# Neural-network predictions for possibly hypothetical materials

## CoF2(100) grown on MgCO3(10-14)
ML-r2SCAN+rVV10 with HSE06 band edges results
VBO (film relative to the substrate): 0.9 eV

## amorphous Y42Al27Si24Ta7 oxide
ML-HSE06 results
remark: a learned potential made the glass
predicted bandgap energy with band tails included: 5.4 eV

## Zr4C3 [Cmmm, no. 65]
ML-r²SCAN results
intrinsic resistivity at 300 K: 23 uOhm cm

## Th3PbSe4S3 [P-3m1, no. 164]
ML-rev-vdW-DF2 results
enthalpy of formation: -1.6 eV atom⁻¹

## a-Ga0.53Zn0.28In0.16Hf0.03O1.38
ML-r2SCAN+rVV10 results
remark: a learned potential made the glass
material density: 5.8 g/cm^3

## a-B0.68In0.22Ga0.1Ox
ML-r2SCAN with HSE06's shift results
remark: a learned potential made the glass; this method failed a lab check
predicted Tauc gap: 4.6 eV

## hexagonal BN(0001)/Cs2O(0001)
ML-r2SCAN+rVV10 results
remark: this method failed a lab check
work of separation per unit area: 0.2 J/m^2

## Ni2In/6H-SiC(0001) Schottky junction
ML-r2SCAN with HSE06 band edges results
remark: this method failed a lab check
n-SBH: 1.1 eV

## Sr7Mg5Ge8O28 [P1, no. 1]
ML-MS2 results
predicted energy band gap: 3.5 eV

## Zr3MoN6 [P-1, no. 2]
ML-r²SCAN results
predicted energy band gap: 1.4 eV

## B6As(10-11)/Cs2SnCl6(100)
ML-r2SCAN+rVV10 results
remark: this method failed a lab check
work of separation per unit area: 0.2 J/m^2

## Na4Ce2Sn3O12 [R-3c, no. 167]
ML-r²SCAN results
G: 50 GPa

## PdPt2Bi4 [C2/m, no. 12], Pt and Pd on each other's sites, charge: 0
ML-r²SCAN results
site-exchange energy for two neighboring atoms: 0.3 eV

## Ir [Fm-3m, no. 225], dilute Zr solute
ML-r²SCAN results
solution energy E_sol (elemental solute reference): -2.3 eV

## In0.5625Al0.4375As/In0.4375Ga0.5625Sb on GaSb(110)
ML-HSE06 + spin-orbit coupling results
remark: this method failed a lab check
VBO (first layer relative to the second layer): -0.9 eV

## Sc4N2Te3 [P21/c, no. 14], (001) facet, from the bulk band edges
ML-r2SCAN+rVV10 results
IP: 5.3 eV

## ScAlO3(100) grown on CoAl2O4(110)
ML-r2SCAN+rVV10 with HSE06 band edges results
VBO (film relative to the substrate): -1.7 eV

## P21/m HfSe3(001) on Fm-3m ZnTe(100)
ML-r2SCAN+rVV10 results
remark: this method failed a lab check
work of separation per unit area: 0.3 J/m^2

## SnSb2Au2SO8 [Pmn21], at 300 K
ML-r2SCAN+rVV10 results
κ_lat without phonon-isotope scattering: 1.1 W m⁻¹ K⁻¹

## Sr7V4Te12O41 [P-1, no. 2]
ML-r²SCAN results
enthalpy of formation: -2.0 eV atom⁻¹

## Ti3Cu4/diamond(110) Schottky junction
ML-r2SCAN with HSE06 band edges results
remark: this method failed a lab check
n-SBH: 4.3 eV

## Os(0001) deposited on NaF(001) (rock salt structure)
ML-r2SCAN+rVV10 results
remark: this method failed a lab check
interface separation energy: 0.4 J/m^2

## GeClF3 [Cmc21, no. 36], (041) facet
ML-r2SCAN+rVV10 results
γ_surf: 0.1 J/m^2

## amorphous Co72Al14Si14
ML-r²SCAN results
remark: a learned potential made the glass
E_form: -0.1 eV atom⁻¹